Estimates, from a fitted model

# ML-estimated in-plane lattice constant [Å]; ML-estimated volume per atom V₀ [Å^3]; ML-estimated Young's modulus [GPa]; ML-estimated enthalpy of formation from the elements [eV/atom]
EuPt₄Si₁₂ [Im-3], 8.04 16.5 103 -0.49
LuOs₄Ge₁₂ [Im-3], 7.94 16.8 188 -0.22
Zr2Al0.3Sn0.7C [P63/mmc], 3.379 17.4 215 -0.88
PrAgN₂ [P4/nmm], 3.816 15.0 150 -0.61
Hf₂SiRu [P6₃/mmc], 7.02 17.2 220 -0.84
Li₂TlAg [F-43m], 6.50 18.3 44.0 -0.22
Nb3.9Ge0.1 [Pm-3n], 4.164 18.0 102 -0.06
Ce₃In₀.₇₅Fe₀.₂₅N₀.₉₁O₀.₀₅ [Pm-3m], 5.886 24 95 -0.94
Nd0.75Pr0.25VO4 [I41/amd], 7.52 14.5 112 -3.14
Ni₀.₉₇Zn₀.₀₃Sb₂O₄ [P4₂/mbc], 8.73 14.8 57 -1.43
TbMgPd [P-62m], 7.50 22 59 -0.69
TmMn₄Zn₃O₁₂ [Im-3], 8.25 9.9 228 -2.17
Hf₁.₉₂Li₂Sn₁.₀₈ [P4₂/mnm], 6.249 18.8 113 -0.39
O₂PtZn [R-3m], 3.009 11.5 175 -1.10
CeCr₆In₆ [P6/mmm], 6.286 19.0 122 -0.06
KMnAsO4 [R-3], 6.86 15.1 65 -1.94
KP₄IS₆ [P6/mmm], 8.18 26 21.3 -0.44
NaIn₂Te₃I [F-43m], 9.33 36 21.0 -0.62
InSbCo [F-43m], 5.997 19.7 128 -0.11
Cr0.9Ti0.1S2 [P-3m1], 4.271 17.3 90 -0.84
CoGaLa [I41/amd], 5.053 21 72 -0.46
La₄PdMg [F-43m], 13.65 31 42.7 -0.37
Ni₃O₂ [R32], 5.464 9.9 177 -0.86
AlSiNi4 [F-43m], 7.23 11.4 201 -0.53
Sr₂GdPO₆ [Fm-3m], 7.73 13.1 164 -3.34
Ge₂TeRu [Im-3], 6.93 19.6 134 -0.30
Rb3Sn2Mg3 [R-3m], 5.244 36 24.7 -0.31
BaSn₂As₂ [R-3m], 4.402 29 71 -0.62
K7NaW4O16 [P63mc], 8.87 17.8 36.2 -2.34
La3FeMoO9 [P63], 7.12 13.1 150 -3.01
NdSi2Os2 [I4/mmm], 4.129 17.1 220 -0.70
Rb₀.₆₆Cs₁.₃₄PdC₂ [P-3m1], 5.569 28 32.7 -0.06